Q: What does ML-HSE06 give for a Zr-on-In antisite defect (Zr_In) in TaZrInN4 (C2/m, no. 12) (remark: further charges may be stable)?
A: The acceptor ionization energy (-/0) is 2.00 eV.